In₀.₆₇Ga₀.₁₈Hf₀.₁₅Ox glass by ML-r2SCAN (remark: a learned potential made the glass) -> static relative permittivity 16
amorphous Ta63Fe37 oxide by ML-r2SCAN (remark: a learned potential made the glass) -> static relative permittivity 18
amorphous Si65Mg27B8 oxide by ML-r2SCAN (remark: a learned potential made the glass) -> static relative permittivity 5.3
amorphous Si89Ga11 oxide by ML-r2SCAN (remark: a learned potential made the glass) -> static relative permittivity 4.2
Sn–As glass (85 at.% Sn and 15 at.% As) by ML-r2SCAN (remark: a learned potential made the glass) -> static relative permittivity 27
ZrLaOx glass (Zr:La = 77:23) by ML-r2SCAN (remark: a learned potential made the glass) -> static relative permittivity 24
Ti₀.₅₂Ta₀.₂₉Al₀.₁₉Ox glass by ML-r2SCAN (remark: a learned potential made the glass) -> static relative permittivity 21
In–Sb–Te glass (66 at.% In, 21 at.% Sb and 13 at.% Te) by ML-r2SCAN (remark: a learned potential made the glass) -> static relative permittivity 31
Te₀.₅₄Bi₀.₂₄Ga₀.₁₆Al₀.₀₆Ox glass by ML-r2SCAN (remark: a learned potential made the glass) -> static relative permittivity 19
Ge–As–Sb–Te glass (20 at.% Ge, 20 at.% As, 7 at.% Sb and 53 at.% Te) by ML-r2SCAN (remark: a learned potential made the glass) -> static relative permittivity 25
amorphous Si86Nb14 oxynitride with 54% N by ML-r2SCAN (remark: a learned potential made the glass) -> static relative permittivity 8
amorphous La31K65P4 by ML-r2SCAN (remark: a learned potential made the glass) -> static relative permittivity 14
La-Ge-Hf-O-N glass (cation ratio La:Ge:Hf = 45:34:21, N/(N+O) = 0.4) by ML-r2SCAN (remark: a learned potential made the glass) -> static relative permittivity 21
Ge–As–Te–Se glass (5 at.% Ge, 5 at.% As, 6 at.% Te and 84 at.% Se) by ML-r2SCAN (remark: a learned potential made the glass) -> static relative permittivity 10
In₀.₆₉Si₀.₂₁Zn₀.₁Ox glass by ML-r2SCAN (remark: a learned potential made the glass) -> static relative permittivity 13
Ga₀.₅₈Si₀.₃₃Al₀.₀₉Ox glass by ML-r2SCAN (remark: a learned potential made the glass) -> static relative permittivity 8